A fitted model's guesses for possibly hypothetical materials (not calculations).

[ML-r2SCAN+rVV10] a-Si₂₁.₇B₁₀.₈Mg₄.₉O₅₈.₉N₃.₈ (remark: a learned potential made the glass): Young's modulus (Y) = 63 GPa
[ML-r2SCAN+rVV10] amorphous antimony-tellurium-selenium (17 at.% Sb, 34 at.% Te and 49 at.% Se) (remark: a learned potential made the glass): Young's modulus (Y) = 18 GPa
[ML-r2SCAN+rVV10] a-Al-Mg-Si-O (cation ratio Al:Mg:Si = 51:38:11) (remark: a learned potential made the glass): Young's modulus (Y) = 127 GPa
[ML-r2SCAN+rVV10] amorphous germanium-tellurium-selenium (22 at.% Ge, 20 at.% Te and 58 at.% Se) (remark: a learned potential made the glass): Young's modulus (Y) = 15 GPa
[ML-r2SCAN+rVV10] a-(Ti₀.₇₂Hf₀.₁₉Zr₀.₀₉)O₂ (remark: a learned potential made the glass): Young's modulus (Y) = 131 GPa
[ML-r2SCAN+rVV10] amorphous Li-doped SrO (13 cation % Li) (remark: a learned potential made the glass): Young's modulus (Y) = 51 GPa
[ML-r2SCAN+rVV10] amorphous In64Zn18W10Sn8 oxide (remark: a learned potential made the glass): Young's modulus (Y) = 101 GPa
[ML-r2SCAN+rVV10] a-SiC₁.₉₀₃N₀.₃₂₃ (density 2.118 g/cm³) (remark: a learned potential made the glass): Young's modulus (Y) = 154 GPa
[ML-r2SCAN+rVV10] amorphous germanium-antimony-tellurium (3 at.% Ge, 24 at.% Sb and 73 at.% Te) (remark: a learned potential made the glass): Young's modulus (Y) = 21 GPa
[ML-r2SCAN+rVV10] a-Hf₂₄.₈Si₈Lu₂.₁O₅₈N₇.₂ (remark: a learned potential made the glass): Young's modulus (Y) = 133 GPa
[ML-r2SCAN+rVV10] a-Hf₃₅.₂Si₂.₂O₃₈.₂N₂₄.₄ (remark: a learned potential made the glass): Young's modulus (Y) = 163 GPa
[ML-r2SCAN+rVV10] a-Ti-Zn-Si-Ge-O (cation ratio Ti:Zn:Si:Ge = 33:31:25:11) (remark: a learned potential made the glass): Young's modulus (Y) = 86 GPa